Ag7SbSe6 / ML-estimated formation enthalpy / -0.18 eV atom⁻¹